Estimated by a model fitted to DFT

cubic TbHg(100) deposited on orthorhombic yttrium monosilicide (001) | ML-estimated r²SCAN+rVV10 | interfacial work of separation 2.14 J m⁻²
Pnma GeSe(100) on Pnma MoO3(100) | ML-estimated r²SCAN+rVV10 | interfacial work of separation 0.26 J m⁻²